A fitted model's guesses (not first-principles results)

We ran ML-r²SCAN on Rb6AlGe6Mo3N17 [I-4] and found that its electron density of states mass is 2.47 m_e.